- amorphous Y76Li20Sn4 oxide: ML-r²SCAN (remark: a learned potential made the glass) static k value 17.2
- δ-NbN(100)/trigonal CuScS2(11-20) interface: ML-r2SCAN+rVV10 with HSE06 band edges (remark: this method failed a lab check) Schottky barrier height for electrons 0.58 eV
- Zn3Rb4K2Te6 (Pm-3m): ML-HSE06 predicted energy band gap 2.23 eV
- InZnAuPd (F-43m), gold–zinc anti-site defect pair, charge: 0: ML-r²SCAN total energy change on exchanging the positions of two nearby atoms 0.13 eV
- hexagonal SrCuAs(0001)/tetragonal NaMgAs(001) stack: ML-r2SCAN+rVV10 with HSE06 band edges valence band offset (film relative to the substrate) 1.68 eV
- Mo2InAlSe2 (F-43m): ML-r2SCAN+rVV10 E_f -0.25 eV per atom
- Pb6Cu3Sc3Se10S2 (P-1): ML-r2SCAN+rVV10 shear modulus μ 29.3 GPa
- MgSi3As2 (Cmc21): ML-HSE06 with spin-orbit coupling predicted energy band gap 1.33 eV
- BiSn2Ag2Na3B8O20 (P1): ML-r²SCAN shear modulus μ 32.2 GPa
- Co(0001)/C-terminated MoC(0001) interface: ML-r2SCAN+rVV10 (remark: this method failed a lab check) W_sep 5.95 J/m²
- 1L-BiOI in contact with ZrSiSe: ML-r2SCAN+rVV10 unrelaxed W_sep 0.24 J/m²
- YGa5 (I4/mmm): ML-r²SCAN predicted energy band gap 0.00 eV